The (1 1 1) surface of cubic Al1 Cu1 Li1 V1 [F-43m] was studied in ML-r2SCAN meta-GGA, where its surface energy γ equals 1.51 J/m².
Within ML-r2SCAN+rVV10 with HSE06 band edges, the Y2SiO5(−111)–Rh(001) interface is found to have a barrier height ΦBn of 3.35 eV.